Ta5B6/Si (111) contact by ML-r²SCAN with HSE06 band edges (remark: this method failed a lab check) => electron barrier 0.56 eV
La2Ni3/Ge (111) contact by ML-r²SCAN with HSE06 band edges (remark: this method failed a lab check) => electron barrier 0.49 eV
Mo3Ga/β-Ga2O3 (-201) contact by ML-r²SCAN with HSE06 band edges (remark: this method failed a lab check) => electron barrier 0.28 eV
WIr3/AlN (10-10) contact by ML-r²SCAN with HSE06 band edges (remark: this method failed a lab check) => electron barrier 3.04 eV
Hf2Ga on GaN(0001) by ML-r²SCAN with HSE06 band edges (remark: this method failed a lab check) => electron barrier 0.52 eV
LaOs2/AlGaN2 (000-1) contact by ML-r²SCAN with HSE06 band edges (remark: this method failed a lab check) => electron barrier 2.44 eV
Zr2Pd/GaAs (001) contact by ML-r²SCAN with HSE06 band edges (remark: this method failed a lab check) => electron barrier 0.47 eV
AuAl2/SiGe (110) contact by ML-r²SCAN with HSE06 band edges (remark: this method failed a lab check) => electron barrier 0.83 eV
Ag3In/4H-SiC (000-1) contact by ML-r²SCAN with HSE06 band edges (remark: this method failed a lab check) => electron barrier 2.75 eV
AgZn/InGaP2 (001) contact by ML-r²SCAN with HSE06 band edges (remark: this method failed a lab check) => electron barrier 1.00 eV
Nb3Au/AlN (000-1) contact by ML-r²SCAN with HSE06 band edges (remark: this method failed a lab check) => electron barrier 1.91 eV
V2AlC on Ge(001) by ML-r²SCAN with HSE06 band edges (remark: this method failed a lab check) => electron barrier 0.52 eV
Au5Sn/β-Ga2O3 (001) contact by ML-r²SCAN with HSE06 band edges (remark: this method failed a lab check) => electron barrier 1.04 eV
Hf2Au/GaN (0001) contact by ML-r²SCAN with HSE06 band edges (remark: this method failed a lab check) => electron barrier 0.94 eV
NbH2/Si (111) contact by ML-r²SCAN with HSE06 band edges (remark: this method failed a lab check) => electron barrier 0.37 eV
WRh3/Si (111) contact by ML-r²SCAN with HSE06 band edges (remark: this method failed a lab check) => electron barrier 0.64 eV
ZrGa/4H-SiC (000-1) contact by ML-r²SCAN with HSE06 band edges (remark: this method failed a lab check) => electron barrier 1.82 eV
ScPt/ZnO (10-10) contact by ML-r²SCAN with HSE06 band edges (remark: this method failed a lab check) => electron barrier -0.26 eV
YRh2/Si (111) contact, with interfacial B by ML-r²SCAN with HSE06 band edges (remark: this method failed a lab check) => electron barrier 0.57 eV
Zr2Ga/AlN (0001) contact by ML-r²SCAN with HSE06 band edges (remark: this method failed a lab check) => electron barrier 2.53 eV
Hf2Au/Cd2SeTe (001) contact by ML-r²SCAN with HSE06 band edges (remark: this method failed a lab check) => electron barrier -0.08 eV
VNi3 on AlGaN2(000-1) by ML-r²SCAN with HSE06 band edges (remark: this method failed a lab check) => electron barrier 2.01 eV
Mg2La/GaAs (001) contact by ML-r²SCAN with HSE06 band edges (remark: this method failed a lab check) => electron barrier 0.28 eV
Tm/SiGe (110) contact by ML-r²SCAN with HSE06 band edges (remark: this method failed a lab check; 4f levels left out) => electron barrier 0.56 eV